LaAg6Te6 in P4/m by ML-DFT-r2SCAN -> reflectance (633 nm) 26.1 %
cubic aluminum (111)/cubic aluminum phosphide (110) interface by ML-r2SCAN+rVV10 with HSE06 band edges (remark: this method failed a lab check) -> hole barrier 1.56 eV
hexagonal barium yttrium oxide Ba3Y4O9 in P6322, bromine atom occupying an oxygen lattice site, growth conditions giving the lowest defect formation energy by ML-r2SCAN with HSE06 band edges (remark: further charges may be stable) -> formation energy with Fermi level at valence band top (charge +1) -1.44 eV
hexagonal La-Mg-Pd-In compound La3Mg3Pd2In in P-62m by ML-DFT-r2SCAN -> Poisson ratio 0.326
monoclinic lanthanum tin selenide La2SnSe4 in C2/m by ML-r2SCAN+rVV10 -> elastic constant (C66) 17.5 GPa
I4/mmm La2O2Te(101) on Pmn21 Ag3PS4(110) by ML-r2SCAN+rVV10 -> interface dipole -2.01 eV
monoclinic magnesium beryllium zinc oxide MgBe5ZnO7 in C2 by ML-DFT-r2SCAN -> cohesive energy 5.74 eV/atom
hexagonal yttrium beryllium carbide Y2Be5C4 in P63/mmc by ML-DFT-r2SCAN -> volume 10.01 Å³ per atom
tetragonal Ca-Sc-Ag compound Ca2ScAg2 in P4/mbm by ML-DFT-r2SCAN -> states at the Fermi level 0.674 per eV per atom
orthorhombic calcium tin oxide Ca3Sn2O7 in Cmc21 by ML-r2SCAN shifted to the HSE06 gap -> birefringence at 589 nm 0.0146
CaNi4IrSn2 in R-3m by ML-DFT-r2SCAN -> interband ε2 (5 eV) 6.86
monoclinic ordered Hg0.5Zn0.5S in Cm, 300 K by ML-r2SCAN+rVV10 -> four phonon percent of heat carrying phonons scattering 30.6
tetragonal lanthanum magnesium oxide La2Mg36O39 in P-4m2 by ML-r2SCAN+U -> density 3.80 g/cm³
monoclinic strontium copper uranium selenide Sr2Cu2USe5 in C2/m by ML-r2SCAN+rVV10 -> hydrostatic bulk modulus 50 GPa
tetragonal Ca-Ir-Pt-Sn compound CaIrPtSn2 in P4/nmm by ML-DFT-r2SCAN -> interband ε2 (1.5 eV) 24.2
orthorhombic Li2YSi18W9 in Pmma by ML-r2SCAN+rVV10 -> permittivity at 633 nm (ε2) 12.8